non-crystalline silicon tin hafnium indium oxide (Sn/(Si+Sn+Hf+In) = 0.4, Hf/(Si+Sn+Hf+In) = 0.1, In/(Si+Sn+Hf+In) = 0.02); ML-r2SCAN+rVV10 (remark: a learned potential made the glass); Young's modulus: 84 GPa
non-crystalline aluminum hafnium niobium oxide (Hf/(Al+Hf+Nb) = 0.31, Nb/(Al+Hf+Nb) = 0.16); ML-r2SCAN+rVV10 (remark: a learned potential made the glass); Young's modulus: 142 GPa
amorphous Si77La23 oxide; ML-r2SCAN+rVV10 (remark: a learned potential made the glass); Young's modulus: 66 GPa
a-W–Sc–B (57 at.% W, 15 at.% Sc and 28 at.% B); ML-r2SCAN (remark: a learned potential made the glass; the modulus is about 15% above a fully relaxed glass's); Young's modulus: 215 GPa
amorphous Si31In22Se47; ML-r2SCAN+rVV10 (remark: a learned potential made the glass); Young's modulus: 32.3 GPa
amorphous Si78Al22 oxynitride with 19% N; ML-r2SCAN+rVV10 (remark: a learned potential made the glass); Young's modulus: 107 GPa
non-crystalline Ge–Sb–Se (10 at.% Ge, 8 at.% Sb and 82 at.% Se); ML-r2SCAN+rVV10 (remark: a learned potential made the glass); Young's modulus: 13.7 GPa
amorphous Al49Nb22Ta16Lu13 oxide; ML-r2SCAN+rVV10 (remark: a learned potential made the glass); Young's modulus: 115 GPa
amorphous Ti46Sn34Nb20 oxide; ML-r2SCAN+rVV10 (remark: a learned potential made the glass); Young's modulus: 112 GPa
amorphous Ge12S58Y30; ML-r2SCAN+rVV10 (remark: a learned potential made the glass); Young's modulus: 53 GPa
non-crystalline Ge–Si–Te–O (21 at.% Ge, 12 at.% Si, 43 at.% Te and 24 at.% O); ML-r2SCAN+rVV10 (remark: a learned potential made the glass); Young's modulus: 25.1 GPa
non-crystalline Mg–Si–Te (29 at.% Mg, 36 at.% Si and 35 at.% Te); ML-r2SCAN+rVV10 (remark: a learned potential made the glass); Young's modulus: 44.6 GPa
amorphous Hf91Pd9 oxynitride with 15% N; ML-r2SCAN+rVV10 (remark: a learned potential made the glass); Young's modulus: 151 GPa
non-crystalline titanium silicon calcium phosphorus oxide (Si/(Ti+Si+Ca+P) = 0.29, Ca/(Ti+Si+Ca+P) = 0.19, P/(Ti+Si+Ca+P) = 0.17); ML-r2SCAN+rVV10 (remark: a learned potential made the glass); Young's modulus: 73 GPa
non-crystalline AlScYON (38.8 at.% Al, 4.7 at.% Sc, 3.3 at.% Y, 19.7 at.% O and 33.6 at.% N); ML-r2SCAN+rVV10 (remark: a learned potential made the glass); Young's modulus: 188 GPa
non-crystalline Ge–Sb–Te–Se (6 at.% Ge, 28 at.% Sb, 24 at.% Te and 42 at.% Se); ML-r2SCAN+rVV10 (remark: a learned potential made the glass); Young's modulus: 18.8 GPa
non-crystalline Ag–Ge–Sb–Te (11 at.% Ag, 27 at.% Ge, 39 at.% Sb and 23 at.% Te); ML-r2SCAN+rVV10 (remark: a learned potential made the glass); Young's modulus: 37.4 GPa
non-crystalline Sb–Se (31 at.% Sb and 69 at.% Se); ML-r2SCAN+rVV10 (remark: a learned potential made the glass); Young's modulus: 19.2 GPa
non-crystalline lead titanium oxide (Ti/(Pb+Ti) = 0.34); ML-r2SCAN+rVV10 (remark: a learned potential made the glass); Young's modulus: 40.8 GPa
a-Y–Fe (64 at.% Y and 36 at.% Fe, density 2.624 g/cm³); ML-r2SCAN+rVV10 (remark: a learned potential made the glass); Young's modulus: 61 GPa
non-crystalline Si–C–O (62 at.% Si, 33 at.% C and 5 at.% O, density 2.424 g/cm³); ML-r2SCAN+rVV10 (remark: a learned potential made the glass); Young's modulus: 159 GPa
amorphous Bi62Zr17Y16Si5 oxide; ML-r2SCAN+rVV10 (remark: a learned potential made the glass); Young's modulus: 60 GPa
non-crystalline Ge–Sb–Te (33 at.% Ge, 39 at.% Sb and 28 at.% Te); ML-r2SCAN+rVV10 (remark: a learned potential made the glass); Young's modulus: 33.5 GPa
non-crystalline zirconium strontium tantalum oxide (Sr/(Zr+Sr+Ta) = 0.29, Ta/(Zr+Sr+Ta) = 0.11); ML-r2SCAN+rVV10 (remark: a learned potential made the glass); Young's modulus: 100 GPa
non-crystalline SiZrON (25.3 at.% Si, 13 at.% Zr, 32.1 at.% O and 29.6 at.% N); ML-r2SCAN+rVV10 (remark: a learned potential made the glass); Young's modulus: 141 GPa
non-crystalline zirconium hafnium magnesium oxide (Hf/(Zr+Hf+Mg) = 0.33, Mg/(Zr+Hf+Mg) = 0.31); ML-r2SCAN+rVV10 (remark: a learned potential made the glass); Young's modulus: 139 GPa
non-crystalline tantalum titanium niobium oxide (Ti/(Ta+Ti+Nb) = 0.19, Nb/(Ta+Ti+Nb) = 0.16); ML-r2SCAN+rVV10 (remark: a learned potential made the glass); Young's modulus: 91 GPa
a-Fe–Si–B–P (71 at.% Fe, 11 at.% Si, 10 at.% B and 8 at.% P); ML-r2SCAN (remark: a learned potential made the glass; the modulus is about 15% above a fully relaxed glass's); Young's modulus: 162 GPa
non-crystalline hafnium yttrium lanthanum silicon oxide (Y/(Hf+Y+La+Si) = 0.24, La/(Hf+Y+La+Si) = 0.23, Si/(Hf+Y+La+Si) = 0.09); ML-r2SCAN+rVV10 (remark: a learned potential made the glass); Young's modulus: 112 GPa
non-crystalline silicon boron aluminum oxide (B/(Si+B+Al) = 0.09, Al/(Si+B+Al) = 0.04); ML-r2SCAN+rVV10 (remark: a learned potential made the glass); Young's modulus: 62 GPa
non-crystalline hafnium germanium oxide (Hf0.66Ge0.34O2); ML-r2SCAN+rVV10 (remark: a learned potential made the glass); Young's modulus: 117 GPa
a-Fe–Cu–B–C (74 at.% Fe, 3 at.% Cu, 18 at.% B and 5 at.% C); ML-r2SCAN (remark: a learned potential made the glass; the modulus is about 15% above a fully relaxed glass's); Young's modulus: 176 GPa